Task: estimate the ML-DFT-r2SCAN result for Ta3WMo8 (Immm, no. 71).
Answer: ωp 6.68 eV

Task: estimate the ML-DFT-r2SCAN result for the (10-2) surface plane of Na3AlF6 (P21/c, no. 14) (from the bulk band edges).
Answer: ionization energy 8.39 eV

Task: estimate the ML model of the study of a defect (r2SCAN+rVV10, against HSE06's band edges) result for P at the S position (P(S)) in SnS2 (Fd-3m, no. 227) (remark: further charges may be stable).
Answer: ΔHf of the defect at EF = E_VBM + Eg/2 in its most favorable growth limit 1.71 eV

Q: What does ML-r2SCAN+rVV10 give for AgAu2SnSe4 (I-42m)?
A: The ωp is 2.59 eV.